These calculated values have been blurred a little, so none is exact

At the approximate HSE06 level, Si in place of one Al atom paired with a Si atom occupying an Al site in theta-Al2O3 in C2/m shows a reaction energy gain for Si_Al(-1) + Si_Al(-1) → Si_Al–Si_Al(-2) of 1.41 eV.

At the approximate HSE06 level, a complex of Ge on the Si sublattice and a single Cu interstitial at nearest-neighbour separation in α-quartz SiO2 shows a E_B (neutral) of 0.65 eV.